# Predictions of a model fitted to DFT for materials that may not exist

formula & symmetry & functional & remark & predicted band gap E$_{g}$ [eV] \\
\hline
GeNBr & Pmmn & ML-r2SCAN+rVV10 & - & 1.23 \\
europium tin boride (Eu$_{3}$Sn$_{4}$B$_{6}$) & P2$_{1}$/m & ML-r2SCAN+rVV10 & - & 0.00 \\
Zr$_{3}$Co$_{2}$NiAl$_{3}$ intermetallic & P31m & ML-DFT (r2SCAN) & - & 0.00 \\
rhenium tantalum carbide (Re$_{3}$TaC$_{2}$) & Pmc2$_{1}$ & ML-DFT (r2SCAN) & - & 0.00 \\
Dy$_{3}$Zn$_{3}$CrHgS$_{10}$ & Imma & ML-DFT (r2SCAN) & 4f levels left out & 1.23 \\
lithium iodide (LiI$_{3}$) & R$\bar{3}$m & ML-r2SCAN+rVV10 & - & 1.06 \\
Hf9Tc4AgPd3Pt & Pm & ML-DFT (r2SCAN) & - & 0.00 \\
titanium niobium nickel silicide (TiNbNi$_{2}$Si$_{4}$) & P4mm & ML-DFT (r2SCAN) & - & 0.00 \\
niobium nitride (Nb$_{11}$N$_{14}$) & P3$_{1}$ & ML-DFT (r2SCAN) & - & 0.00 \\
HfMg$_{2}$Ga$_{3}$Co$_{3}$Ir$_{3}$ & Pm & ML-DFT (r2SCAN) & - & 0.00 \\
Ac2Cu2O5 & P-1 & ML-DFT (r2SCAN) & - & 0.82 \\
Ca$_{2}$ZrCo$_{2}$ intermetallic & P4/mbm & ML-DFT (r2SCAN) & - & 0.00 \\
Cu3O3S & R-3 & ML-DFT (r2SCAN) & - & 0.00 \\
Sr$_{2}$Rh$_{3}$Sc intermetallic & R$\bar{3}$m & ML-DFT (r2SCAN) & - & 0.00 \\
CoPt2 & I41/amd & ML-DFT (r2SCAN) & - & 0.00 \\
magnesium nickel platinum sulfide (Mg$_{4}$Ni$_{9}$Pt$_{27}$S$_{40}$) & P$\bar{1}$ & ML-r2SCAN+U & - & 0.25 \\